{"formula": "BaCO₃(101)/InS(010)", "xc": "ML-r2SCAN+rVV10", "remark": "this method failed a lab check", "work of separation W_sep [J/m²]": 0.5}